Estimates for ideal, clean interfaces

With ML-estimated r2SCAN+rVV10, we obtain for Sr(111) on MoC(10−11) (tungsten carbide structure) (remark: this method has passed no lab check, and failed one on pairs that react) a work of separation of 2.05 J/m².

With ML-estimated r2SCAN+rVV10, we obtain for Sr4As2O(001) deposited on Ar(111) a work of separation of 0.11 J/m².

Calculations on SrS(100) deposited on LaSeF(10-12) with ML-estimated r2SCAN+rVV10 yield a work of separation of 0.95 J/m².

Calculations on P6/mmm YB2(10-10) on I4/mmm Dy2O2Te(101) with ML-estimated r2SCAN+rVV10 (remark: this method failed a lab check: work of separation) yield a work of separation of 2.3 J/m².

Calculations on Fm-3m VH2(111) on Fm-3m ZrB12(111) with ML-estimated r2SCAN+rVV10 yield a work of separation of 4.76 J/m².

Calculations on Fm-3m ThGe(100) on I4/mmm WSi2(001) with ML-estimated r2SCAN+rVV10 yield a work of separation of 2.32 J/m².

Calculations on P63/mmc Ru(10-10) on I41/a BaAu2O4(110) with ML-estimated r2SCAN+rVV10 (remark: this method failed a lab check: work of separation) yield a work of separation of 2.4 J/m².

Calculations on the Pt(001)/NaF(001) (rock salt structure) interface with ML-estimated r2SCAN+rVV10 (remark: this method failed a lab check: a work of adhesion's change between two substrates) yield a work of separation of 0.45 J/m².

Calculations on P42/mnm RuO2(110) on R-3m Bi2Te2Se(0001) with ML-estimated r2SCAN+rVV10 (remark: this method failed a lab check: work of separation) yield a work of separation of 0.48 J/m².

Calculations on Sb(0001) deposited on NdHg(110) with ML-estimated r2SCAN+rVV10 yield a work of separation of 1.24 J/m².

Calculations on the Ce(001)/MgWO4(−111) (wolframite structure) interface with ML-estimated r2SCAN+rVV10 (remark: this method failed a lab check: a work of adhesion's change between two substrates) yield a work of separation of 2.17 J/m².

With ML-estimated r2SCAN+rVV10, we obtain for MgSb2O6(100) deposited on NaInSe2(10-14) a work of separation of 0.45 J/m².

Calculations on ZrGeTe4(010) deposited on CdZnTe2(100) [zincblende (110)] with ML-estimated r2SCAN+rVV10 yield a work of separation of 0.16 J/m².

Calculations on P6/mmm CoSn(0001) on Im-3m Li(110) with ML-estimated r2SCAN+rVV10 yield a work of separation of 2 J/m².

With ML-estimated r2SCAN+rVV10, we obtain for hexagonal C(0001) deposited on BaO2(110) (remark: this method failed a lab check: work of separation) a work of separation of 0.44 J/m².

With ML-estimated r2SCAN+rVV10, we obtain for Re(10-11) deposited on Ca3V2O8(201) (remark: this method failed a lab check: work of separation) a work of separation of 1.85 J/m².

With ML-estimated r2SCAN+rVV10, we obtain for CoSn(20-21) deposited on VNi3(101) a work of separation of 3.93 J/m².

With ML-estimated r2SCAN+rVV10, we obtain for AlInAs2(001) [zincblende (100)] deposited on AlNbO4(001) a work of separation of 0.52 J/m².

With ML-estimated r2SCAN+rVV10, we obtain for I4/mmm NbGa3(112) on Pm-3m TiRe(110) a work of separation of 4.51 J/m².

With ML-estimated r2SCAN+rVV10, we obtain for Nb3Se4(10-10) deposited on Rh(111) a work of separation of 2.18 J/m².

With ML-estimated r2SCAN+rVV10, we obtain for Ta(110) deposited on hexagonal GaN(11-20) (remark: this method failed a lab check: work of separation) a work of separation of 3.22 J/m².

With ML-estimated r2SCAN+rVV10, we obtain for NaH(100) deposited on LiCl(100) a work of separation of 0.26 J/m².

With ML-estimated r2SCAN+rVV10, we obtain for SrPd5(10-10) deposited on PdS2(001) (remark: this method failed a lab check: work of separation) a work of separation of 1.53 J/m².

With ML-estimated r2SCAN+rVV10, we obtain for Fe(110) deposited on RuAl(100) a work of separation of 4.81 J/m².

Calculations on P6/mmm LaGa2(10-12) on I41md NbP(001) with ML-estimated r2SCAN+rVV10 yield a work of separation of 2.78 J/m².

Calculations on ZnAl2Se4(001) deposited on Pr2O2Se(01-11) with ML-estimated r2SCAN+rVV10 yield a work of separation of 0.97 J/m².

With ML-estimated r2SCAN+rVV10, we obtain for PtAl(110) deposited on MoGe2(001) a work of separation of 2.83 J/m².

With ML-estimated r2SCAN+rVV10, we obtain for YZn(100) deposited on Sn2S3(001) (remark: this method failed a lab check: work of separation) a work of separation of 3.82 J/m².

With ML-estimated r2SCAN+rVV10, we obtain for the TiN(001)/NbC(001) (rock salt structure) interface (remark: this method has passed no lab check, and failed one on pairs that react) a work of separation of 1.32 J/m².

Calculations on TaIr3(110) deposited on Fe(110) with ML-estimated r2SCAN+rVV10 yield a work of separation of 5.03 J/m².

With ML-estimated r2SCAN+rVV10, we obtain for ThN(100) deposited on LaRu2(100) a work of separation of 2.68 J/m².

With ML-estimated r2SCAN+rVV10, we obtain for KCuO2(010) deposited on BeO(10-10) a work of separation of 0.41 J/m².